Estimates, from a fitted model

Columns: ML-estimated volume per atom [Å^3]; ML-estimated total thermal conductivity [W/(m K)]; ML-estimated polycrystalline bulk modulus [GPa]; ML-estimated shear modulus [GPa]
Ti3Zn22 | 15.0, 30, 95, 50
La6Ba8OF32 | 16.6, 2.3, 68, 30
SrIn2Ge2S8 | 24, 0.9, 34.4, 17
CaRb4Cl2O2 | 28, 0.9, 24.9, 12
NaCuAsH2O5 | 10.8, 2.7, 47.4, 26
MoSe1.82S0.0032Te0.1568 | 20, 16, 49.1, 34
C2H5Cl0.85F0.15 | 10.4, 2.2, 7.4, 4.3
KCr3H19 | 9.7, 2.7, 12.3, 11
MgH2SeO5 | 10.6, 2.7, 47.9, 31
K4Si2Te5 | 37, 0.9, 15.9, 9
monoclinic SnRu2C5Br6O5 (P21/c, #14) | 24, 1.9, 9.3, 6.3
rhombohedral Al1.92V0.08O3 (R-3c, #167) | 8.7, 14, 230, 140
CsScS2 | 26, 1.8, 49.8, 30
WNiBiO6 | 12.2, 2.3, 135, 59
EuMg5Bi4 | 30, 2.5, 36.1, 21
Cu3Au7 | 15.6, 210, 165, 35
C6Mg2N6O3Rb2Se6 | 24, 1.7, 12.5, 6.4
Rb2MnH4N2O10 | 12.5, 1.0, 21.2, 9
SrZnSn | 28, 2.5, 42.4, 31
C2/c Na2Mg2B12O21 | 10.4, 3.9, 64, 38
K2SnHgS4 | 26, 0.8, 22.1, 12
KPbN5O2 | 16.0, 1.4, 25.7, 13
Rb3Zr2Cd3F17 | 16.0, 1.2, 40.2, 20
Sb0.9As0.1 | 29, 9, 41.2, 23
BH4S3ClN2 | 14.1, 1.6, 11.7, 6.1
La2Ga | 30, 4.1, 43.1, 20
BaAu2Pb2 | 27, 18, 52, 15
LaFe2 | 18.4, 8, 76, 25
K7Ga12Sb12 | 30, 2.4, 31.4, 15
Ga6BiH6N3Cl4 | 17.4, 1.8, 22.4, 13
Ca4AlGaGeO5 | 15.2, 3.1, 88, 54
Rb2Mn2Si3H4O12 | 12.5, 1.7, 47.5, 26